Crystal & Space group & Theory & Resistivity times mean free path along worst axis [×10⁻¹⁶ Ω m²] \\
\hline
Sc2Pd2Ge3 & Cmcm & ML-DFT (r2SCAN) & 37.9 \\